Calculated results with some random noise added

{"formula": "alpha-Al2O3", "sg": "R-3c", "case": "Hf_{Al}–Zn_{Al} complex", "xc": "approximate HSE", "binding energy E_b (positive if bound) for (Hf_{Al}-Zn_{Al})^{2+} formed from Hf_{Al}^{1+} + Zn_{Al}^{1+} [eV]": -0.39}
{"formula": "4H-SiC", "sg": "P63mc", "case": "N on C's site next to a vacancy of Si", "xc": "approximate HSE", "remark": "N_C–v_Si can rearrange into a lower defect", "acceptor level (0/1-) above E_v [eV]": 1.49}
{"formula": "monoclinic HfO2", "case": "In_{Hf}–Si_{Hf} complex", "xc": "approximate HSE", "remark": "some electrons of In_Hf–Si_Hf(-2) may be the host's own", "binding energy E_b (positive if bound) for (In_{Hf}-Si_{Hf})^{2-} formed from In_{Hf}^{1-} + Si_{Hf}^{1-} [eV]": 0.09}
{"formula": "monoclinic ZrO2", "sg": "P21/c", "case": "Al_{Zr}–Sr_{Zr} complex", "xc": "approximate HSE", "remark": "the host may rearrange around Al_Zr–Sr_Zr(-1)", "transition level (1-/3-) above E_v [eV]": 1.65}
{"formula": "monoclinic Ga2O3", "case": "Be_{Ga}–S_{O} complex", "xc": "approximate HSE", "binding energy E_b (positive if bound) for neutral defects [eV]": 0.87}